# Approximate values from a learned model for materials that may not exist (not first-principles results)

ML-r²SCAN+rVV10 run on H11I2Mg13N2Sb (P21/m) finished: cohesive energy with SOC = 2.66 eV atom⁻¹
ML-r²SCAN+rVV10 run on I3Sc5Si5 (R3m) finished: crystal binding energy relative to isolated atoms = 4.74 eV atom⁻¹
ML-r²SCAN run on Mn2O5Si (Pnnm) finished: r2SCAN gap without SOC = 1.45 eV
ML-r²SCAN run on In3Sn4Y (P4/mmm) finished: reflectance at a wavelength of 650 nm = 79.8 %